Surrogate-model predictions

Within estimated r²SCAN+rVV10, orthorhombic Pd₃S(001) on tetragonal CoPt(101) is found to have a work of separation of 2.58 J/m2.